ML estimates for possibly hypothetical materials.

ML-r2SCAN+rVV10 run on Ca(111) on Al2O3(11−20) (corundum structure) (remark: this method failed a lab check) finished: W_sep = 1.6 J m-2
ML-r2SCAN+rVV10 run on Cr(110) on Ti-ended Ti2SnC(0001) (211 MAX structure) (remark: this method failed a lab check) finished: W_sep = 4.4 J m-2
ML-r2SCAN+rVV10 run on Mo(110) in contact with Mo-terminated MoB₂(0001) (remark: this method failed a lab check) finished: W_sep = 5.6 J m-2
ML-r2SCAN+rVV10 run on CuAu(101) in contact with Ti-terminated Ti₃AlC₂(0001) (remark: this method failed a lab check) finished: W_sep = 4.2 J m-2
ML-r2SCAN+rVV10 run on Sb(0001) in contact with Mg-terminated MgB₂(0001) (remark: this method failed a lab check) finished: W_sep = 0.9 J m-2
ML-r2SCAN+rVV10 run on Pd(001) on Li3PO4(110) (lithiophosphate structure) (remark: this method failed a lab check) finished: W_sep = 0.7 J m-2
ML-r2SCAN+rVV10 run on AgMg(110) in contact with TiSi-terminated Ti₅Si₃(0001) (remark: this method failed a lab check) finished: W_sep = 2.1 J m-2
ML-r2SCAN+rVV10 run on Y(0001) in contact with TiSi(110) (remark: this method failed a lab check) finished: W_sep = 2.7 J m-2